At the ML-r2SCAN with hybrid band edges level, GaN with an a-B0.6Ti0.4O1.7 overlayer (remark: a learned potential made the glass; this method failed a lab check) shows a conduction-band offset ΔEc (barrier for electrons) of 1.57 eV.
According to ML-r2SCAN with hybrid band edges, InSb with an a-Si0.7Al0.3N1.23 overlayer (remark: a learned potential made the glass; this method failed a lab check) has a conduction-band offset ΔEc (barrier for electrons) of 2.98 eV.